Machine-learning estimates, not calculations

With ML-estimated r2SCAN+rVV10, we obtain for Si$_3$Ge(112) (P$\bar{4}$m2) [diamond structure (110)]/LaRhO$_3$(100) (Pnma) an interfacial work of separation of 3.3 J/m^2.
Calculations on Nb$_5$Te$_4$(110) (I4/m)/ZnS(110) (F$\bar{4}$3m) with ML-estimated r2SCAN+rVV10 (remark: this method failed a lab check: work of separation) yield an interfacial work of separation of 0.4 J/m^2.
Calculations on CuS(0001) (P6$_3$/mmc)/LaCd(110) (Pm$\bar{3}$m) with ML-estimated r2SCAN+rVV10 yield an interfacial work of separation of 2.5 J/m^2.
Calculations on MgAl$_2$C$_2$(0001) (P$\bar{3}$m1)/Ba$_3$Nb$_2$O$_8$(0001) (R$\bar{3}$m) with ML-estimated r2SCAN+rVV10 yield an interfacial work of separation of 0.6 J/m^2.
With ML-estimated r2SCAN+rVV10, we obtain for NdZn(110) (Pm$\bar{3}$m)/TiAl$_3$(112) (I4/mmm) an interfacial work of separation of 2.4 J/m^2.
Calculations on Sr$_2$TiO$_4$(001) (I4/mmm)/AlGaAs$_2$(112) (P$\bar{4}$m2) [zincblende (110)] with ML-estimated r2SCAN+rVV10 yield an interfacial work of separation of 0.8 J/m^2.
With ML-estimated r2SCAN+rVV10, we obtain for AgMg(110)/WO$_2$(111) (remark: this method has passed no lab check, and failed one on pairs that react) an interfacial work of separation of 1.5 J/m^2.
With ML-estimated r2SCAN+rVV10, we obtain for ZnO(10$\bar{1}$0) (P6$_3$mc)/Sr$_2$Si(100) (Pnma) an interfacial work of separation of 1.9 J/m^2.
With ML-estimated r2SCAN+rVV10, we obtain for YbIn(110) (Pm$\bar{3}$m)/YZn(110) (Pm$\bar{3}$m) an interfacial work of separation of 1.9 J/m^2.
Calculations on HfMo$_2$(111) (Fd$\bar{3}$m)/Pd(100) (Fm$\bar{3}$m) with ML-estimated r2SCAN+rVV10 yield an interfacial work of separation of 5.5 J/m^2.
Calculations on Ta$_2$Ni(110) (I4/mcm)/AlTaO$_4$(010) (Pbcn) with ML-estimated r2SCAN+rVV10 (remark: this method failed a lab check: work of separation) yield an interfacial work of separation of 2.6 J/m^2.
Calculations on CuSe$_2$(010) (Pnnm)/AgAlTe$_2$(110) (I$\bar{4}$2d) with ML-estimated r2SCAN+rVV10 (remark: this method failed a lab check: work of separation) yield an interfacial work of separation of 0.3 J/m^2.
Calculations on V$_3$B$_4$(001) (Immm)/BeO(10$\bar{1}$0) (P6$_3$mc) with ML-estimated r2SCAN+rVV10 (remark: this method failed a lab check: work of separation) yield an interfacial work of separation of 1.5 J/m^2.
With ML-estimated r2SCAN+rVV10, we obtain for Pd$_2$B(010) (Pnnm)/IrGe(011) (Pnma) an interfacial work of separation of 2.3 J/m^2.
Calculations on CuAl(11$\bar{2}$) (C2/m)/ZrO$_2$(100) (P4$_2$/nmc) with ML-estimated r2SCAN+rVV10 (remark: this method failed a lab check: work of separation) yield an interfacial work of separation of 1.5 J/m^2.
Calculations on BiTi$_8$O$_7$(010) (Cmmm)/OsAl$_2$(110) (I4/mmm) with ML-estimated r2SCAN+rVV10 (remark: this method failed a lab check: work of separation) yield an interfacial work of separation of 2.4 J/m^2.
With ML-estimated r2SCAN+rVV10, we obtain for Pm-3m HoRh(110) on P42/mnm SnO2(110) (remark: this method failed a lab check: work of separation) an interfacial work of separation of 2.9 J/m^2.
With ML-estimated r2SCAN+rVV10, we obtain for P4/mmm TiAlN2(001) [rock salt (100)] on P-3m1 MgAl2C2(0001) (remark: this method failed a lab check: work of separation) an interfacial work of separation of 1.8 J/m^2.
Calculations on TmOI(001) (P4/nmm)/Er$_2$O$_2$Se(0001) (P$\bar{3}$m1) with ML-estimated r2SCAN+rVV10 yield an interfacial work of separation of 0.3 J/m^2.
Calculations on Pd$_7$Se$_2$(10$\bar{1}$) (P2$_1$/c)/CsHgF$_3$(100) (Pm$\bar{3}$m) with ML-estimated r2SCAN+rVV10 (remark: this method failed a lab check: work of separation) yield an interfacial work of separation of 1.3 J/m^2.
Calculations on Pnma Fe3C(010) on Cmcm NbB(001) with ML-estimated r2SCAN+rVV10 yield an interfacial work of separation of 5.2 J/m^2.
Calculations on Rb$_2$TeCl$_6$(110) (Fm$\bar{3}$m)/CaPtO$_3$(110) (Cmcm) with ML-estimated r2SCAN+rVV10 yield an interfacial work of separation of 0.7 J/m^2.
Calculations on Fm-3m Cu(100) on R-3m KLaO2(10-14) with ML-estimated r2SCAN+rVV10 (remark: this method failed a lab check: work of separation) yield an interfacial work of separation of 0.7 J/m^2.
Calculations on ScAl$_3$N$_4$(010) (Cm) [wurtzite (11-20)]/K$_2$Te(111) (Fm$\bar{3}$m) with ML-estimated r2SCAN+rVV10 yield an interfacial work of separation of 0.5 J/m^2.
With ML-estimated r2SCAN+rVV10, we obtain for I4/mmm WSi2(001) on P42/mnm MgSb2O6(100) (remark: this method failed a lab check: work of separation) an interfacial work of separation of 2.8 J/m^2.
With ML-estimated r2SCAN+rVV10, we obtain for C(0001) (P6$_3$/mmc)/CoGa(110) (Pm$\bar{3}$m) an interfacial work of separation of 0.3 J/m^2.
Calculations on Cu(100) (Fm$\bar{3}$m)/LaOS(110) (Cmce) with ML-estimated r2SCAN+rVV10 (remark: this method failed a lab check: work of separation) yield an interfacial work of separation of 1.1 J/m^2.
With ML-estimated r2SCAN+rVV10, we obtain for V$_3$Sb(111) (Pm$\bar{3}$n)/InN(10$\bar{1}$0) (P6$_3$mc) (remark: this method failed a lab check: work of separation) an interfacial work of separation of 3.4 J/m^2.
With ML-estimated r2SCAN+rVV10, we obtain for MgPd(100) (Pm$\bar{3}$m)/AgIn$_5$Se$_8$(001) (P$\bar{4}$2m) (remark: this method failed a lab check: work of separation) an interfacial work of separation of 1.3 J/m^2.
Calculations on HfSi$_2$(001) (Cmcm)/BiOF(001) (P4/nmm) with ML-estimated r2SCAN+rVV10 (remark: this method failed a lab check: work of separation) yield an interfacial work of separation of 1 J/m^2.
With ML-estimated r2SCAN+rVV10, we obtain for Sn(100) (I4$_1$/amd)/YCuS$_2$(100) (Pnma) (remark: this method failed a lab check: work of separation) an interfacial work of separation of 0.5 J/m^2.
Calculations on Ti$_5$Si$_3$(10$\bar{1}$0) (P6$_3$/mcm)/Xe(110) (Fm$\bar{3}$m) with ML-estimated r2SCAN+rVV10 (remark: this method failed a lab check: work of separation) yield an interfacial work of separation of 0.3 J/m^2.